Learned estimates of DFT results for materials that may not exist (not simulated directly):

Tl₂ZnNiF₆ (space group Cm, no. 8) by ML-r2SCAN+U -> electron effective mass 0.9 m₀
ordered Sn₀.₅Si₀.₅F₃ (space group C2/c, no. 15) by ML-r2SCAN meta-GGA -> electron effective mass 1.1 m₀
KNaMgO₂ (space group C2/c, no. 15) by ML-r2SCAN meta-GGA -> electron effective mass 0.4 m₀
C11Li13IrO3 (space group P21) by ML-r2SCAN+rVV10 -> electron effective mass 1.8 m₀
C₂H₁₄F₄O₅SZr (space group P1̄, no. 2) by ML-r2SCAN+rVV10 -> electron effective mass 27 m₀
MgGa₄Sb₄Se (space group R3m, no. 160) by ML-HSE06 with spin-orbit coupling where it matters, over all directions -> electron effective mass 0.07 m₀
Li₂NpFe₂Pb₃O₁₃ (space group C2/c, no. 15) by ML-r2SCAN meta-GGA -> electron effective mass 0.9 m₀
BiF₃ (bismuth trifluoride) (space group Imm2, no. 44) by ML-r2SCAN+rVV10 -> electron effective mass 1.3 m₀